Q: What does ML-DFT (r2SCAN) give for SrO3 (space group Aea2)?
A: The centroid of the phonon DOS is 330 1/cm.